Output of a DFT surrogate for possibly hypothetical materials (not calculations)

[ML-r2SCAN+U] CoB2O4 (cobalt metaborate) (space group Fd-3m), (100)-oriented surface: surface energy per unit area = 1.21 J m-2
[ML-r2SCAN+rVV10] I-42m V3S(101) on P63mc InN(10-10) (remark: this method failed a lab check): work of separation per unit area = 3.11 J m-2
[ML-r2SCAN+U+rVV10] Sn2Cr2F7 (space group Cmmm): estimated bandgap = 0.41 eV
[ML-r²SCAN] TbSiGe (space group Cmcm), Ge and Si on each other's sites, charge: 0: site-exchange energy for two neighboring atoms = 0.09 eV
[ML-DD-RSH-CAM] Na2HfO3 (sodium hafnate) (space group C2/m), Na_O center (remark: further charges may be stable): (0/1-) defect level above the top of the valence band = 6.82 eV
[ML-r2SCAN+rVV10] SrF2(111)/rhombohedral LaAlO3(01-12) (remark: this method failed a lab check): work of separation per unit area = 0.95 J m-2
[ML-r²SCAN] amorphous Si54Bi19Ti14Mg13 oxide (remark: a learned potential made the glass): εs = 9.3
[ML-r2SCAN+rVV10 with HSE06 band edges] PbBr2(001) with a MnAl(001) overlayer (remark: this method failed a lab check): electron barrier height = 0.47 eV
[ML-r2SCAN+rVV10 with HSE06 band edges] NiSi2(111)/single-layer GaSe contact (remark: this method failed a lab check): electron barrier height = 1.20 eV
[ML-r²SCAN] NbAu2 on top of ZnO(000-1): interfacial energy γ = 0.00 J m-2
[ML-r2SCAN+rVV10] Ti(0001) in contact with ReB2(11−20) (remark: this method failed a lab check): interface separation energy = 6.06 J m-2
[ML-r2SCAN+rVV10] GeRb4Te4 (space group P1), (010)-oriented surface: surface energy per unit area = 0.23 J m-2
[ML-r²SCAN] Hf2O6Th (space group C2/c): ion-clamped dielectric constant = 4.38
[ML-HSE] BeMgSe2 (space group P4/nmm), H_i center (remark: further charges may be stable): (0/1-) defect level above the top of the valence band = 1.33 eV
[ML-r2SCAN+rVV10] CsAgZnTe2 (space group C2/m): estimated bandgap = 1.38 eV
[ML-HSE] CaZrO3 (calcium zirconate) (space group Pm), Cl_O center (remark: further charges may be stable): (1+/0) defect level above the top of the valence band = 5.38 eV
[ML-r2SCAN and r2SCAN+rVV10] BaP2S8Ti (space group P-3): ion-clamped dielectric constant = 8.2
[ML-HSE] CsInTe2 (space group I-42d): E_f = -0.86 eV atom⁻¹
[ML-HSE] C6H7ClF2O2 (space group P-1): estimated bandgap = 5.33 eV
[ML-r²SCAN] a-SiO2/a-HfO2 interface with Dy–Lu oxide interlayer (cation ratio 75:25) (remark: a learned potential made the glass; this method failed a lab check; the HfO2 is largely crystalline): change in threshold voltage = -0.346 V
[ML-r²SCAN] PS2SnY4 (space group P2/m): compression modulus = 80 GPa
[ML-r2SCAN with HSE06 band edges] ScIr2 on top of BeTe(001) (remark: this method failed a lab check): electron barrier height = 1.69 eV
[ML-r²SCAN] CsK2Mo2O12W2 (space group P-4m2): compression modulus = 208 GPa
[ML-r²SCAN] Gd2Pd4In3 (space group P-3m1): Drude plasma energy ħΩ_p = 3.93 eV
[ML-HSE06 on a learned potential's paths] Ca3MoO6 (space group P2_1/c), Ca diffusion via vacancies, ion charge: 2, path: the easiest: migration barrier = 0.91 eV
[ML-HSE] BaH6NO3V5 (space group Pna2_1): estimated bandgap = 1.28 eV
[ML-r2SCAN+rVV10] F7PdScZn (space group P2_12_12), at a temperature of 300 K: lattice thermal conductivity κl in the absence of isotopic disorder = 2.74 W m-1 K-1
[ML-r²SCAN] Al5Mg4N5O10Zn6 (space group P1): optical dielectric constant calculated with r2SCAN = 3.77
[ML-r2SCAN+rVV10 with HSE06 band edges] SiO2(101) (I-42d) with a MoP(0001) overlayer (remark: this method failed a lab check): electron barrier height = 3.13 eV
[ML-r2SCAN+rVV10] Hf2In3Sn (space group P-4m2), (111)-oriented surface: surface energy per unit area = 1.29 J m-2
[ML-r2SCAN with HSE06 band edges] MgAu on top of Ge(111) (remark: this method failed a lab check): electron barrier height = 0.64 eV
[ML-r²SCAN] Li2Zr11Sc3S3N13 (space group Pmmm): estimated bandgap = 0.00 eV